CsLa(SeO4)2 (space group P-3) by ML-r²SCAN shifted to the HSE06 gap -> n_o(589 nm) 1.62
Rb3Pu2O7 (space group I4/mmm, #139) by ML-r²SCAN shifted to the HSE06 gap -> n_o(589 nm) 2.39
C16Na40Br6Mg4O5 (space group I-4, #82) by ML-r²SCAN+rVV10 shifted to the HSE06 gap -> n_o(589 nm) 2.31
Rb2PtBr4F2 (space group I4/mmm) by ML-r²SCAN+rVV10 shifted to the HSE06 gap -> n_o(589 nm) 2.07
BaTi(BO3)2 (space group R-3c, #167) by ML-r²SCAN shifted to the HSE06 gap -> n_o(589 nm) 1.98
CsYS2O8 (space group P-3m1, #164) by ML-r²SCAN shifted to the HSE06 gap -> n_o(589 nm) 1.54
FrHCl2 (space group I4/mcm) by ML-r²SCAN shifted to the HSE06 gap -> n_o(589 nm) 1.67
GdLaTa2O8 (space group I4/mmm) by ML-r²SCAN shifted to the HSE06 gap -> n_o(589 nm) 2.10
RbTl2PuCl6 (space group R3) by ML-r²SCAN+rVV10 shifted to the HSE06 gap -> n_o(589 nm) 1.75
Cs2TlCaBr5 (space group P4/mmm) by ML-r²SCAN+rVV10 shifted to the HSE06 gap -> n_o(589 nm) 1.85
Si2AlP (space group I-42d, #122) by ML-r²SCAN shifted to the HSE06 gap -> n_o(589 nm) 3.44
SrMgAg2P2 (space group P-3m1, #164) by ML-r²SCAN shifted to the HSE06 gap -> n_o(589 nm) 4.03
Y3BeSiSe7 (space group P63, #173) by ML-r²SCAN shifted to the HSE06 gap -> n_o(589 nm) 2.99
ordered Mg0.125Hg0.875Ti2PbO6 (space group R3, #146) by ML-r²SCAN shifted to the HSE06 gap -> n_o(589 nm) 2.48
Ba2CaSb2 (space group P-3m1, #164) by ML-r²SCAN+rVV10 shifted to the HSE06 gap -> n_o(589 nm) 3.63
NaYSnBr6 (space group P312, #149) by ML-r²SCAN+rVV10 shifted to the HSE06 gap -> n_o(589 nm) 2.09
C16H40Br6Mn4O5 (space group I-4, #82) by ML-r²SCAN+rVV10 shifted to the HSE06 gap -> n_o(589 nm) 1.69
DyHBr2 (space group P63/mmc, #194) by ML-r²SCAN+rVV10 shifted to the HSE06 gap -> n_o(589 nm) 2.17
YTaO4 (space group I41/a, #88) by ML-r²SCAN shifted to the HSE06 gap + SOC -> n_o(589 nm) 2.09
Er3CuCrS7 (space group P63, #173) by ML-r²SCAN shifted to the HSE06 gap -> n_o(589 nm) 3.14
Rb4OCl2 (space group I4/mmm, #139) by ML-r²SCAN+rVV10 shifted to the HSE06 gap -> n_o(589 nm) 1.62
NaPaN2 (space group R-3m) by ML-r²SCAN shifted to the HSE06 gap + SOC -> n_o(589 nm) 2.68
AcScSeO6 (space group P312, #149) by ML-r²SCAN shifted to the HSE06 gap -> n_o(589 nm) 1.94
BeInAlS4 (space group I-4) by ML-r²SCAN shifted to the HSE06 gap -> n_o(589 nm) 2.34